ML estimates for known or invented materials:

Calculations on the InP1−xSbx (x = 0.875)/In0.5Al0.5As0.75Sb0.25 interface (substrate: Al0.625Ga0.375Sb(001)) with ML-HSE06 + spin-orbit coupling (remark: this method failed a lab check) yield a conduction band offset of In0.5Al0.5As0.75Sb0.25 with respect to InP0.125Sb0.875 of 0.04 eV.
With ML-r2SCAN, we obtain for tetragonal W2Ru5TiB2 [#127] an unscreened plasma frequency of 3.25 eV.
With ML-r2SCAN+rVV10, we obtain for In and Mn on each other's sites in cubic Mn3InN [#221] (charge: 0) a close anti-site pair energy of 2.10 eV.
Calculations on orthorhombic Ba6Zn5Pt2S13 [#62] with ML-r2SCAN+rVV10 yield a m_h* of 3.4 m0.
With ML-r2SCAN+rVV10, we obtain for amorphous Mo97Mg3 oxide (remark: a learned potential made the glass) a formation energy of -2.25 eV per atom.
With ML-r2SCAN+U+rVV10, we obtain for the tetragonal CdAu2O4(001) surface [#141] a specific surface energy of 0.82 J/m2.
With ML-r2SCAN+U, we obtain for monoclinic Mg2Mn3Ag2P2O12 [#5] a formation energy of -2.21 eV per atom.
Calculations on a tetragonal SrO2(001)/fcc Au(111) junction with ML-r2SCAN+rVV10 (remark: this method failed a lab check) yield a separation work of 0.69 J/m2.
Calculations on the InxAl1−xAs (x = 0.6875)/InAs interface (substrate: GaSb(001)) with ML-HSE06 + spin-orbit coupling (remark: this method failed a lab check) yield a conduction band offset of InAs with respect to In0.6875Al0.3125As of -0.39 eV.
Calculations on tetragonal CdBeF4 [#141] with ML-HSE06 yield a predicted band gap of 6.93 eV.
Calculations on rhodium diffusing interstitially in tetragonal ZrRh2Ge2 [#139] (path: the easiest) with ML-r2SCAN on a learned potential's paths yield a diffusion barrier of 0.97 eV.
With ML-r2SCAN+rVV10, we obtain for a tetragonal PrOCl(001)/cubic CeO2(110) junction (remark: this method failed a lab check) a separation work of 0.48 J/m2.